Estimates, from a fitted model

Columns: ML-estimated fundamental band gap [eV]; ML-estimated Debye temperature [K]
Cd₀.₅₄Hg₀.₄₆Te = 0.43 140
ZnGaBO4 = 4.6 560
Cd₃In₂S₆ = 2.5 220
Te₂WI₆ = 0.9 110
Rb₀.₉Tl₀.₁TmS₂ [R3̄m] = 3.5 250
Ag2EuSbS4 = 1.5 200
KMnBr₃ = 4.3 150
KZnBr₃ = 4.9 140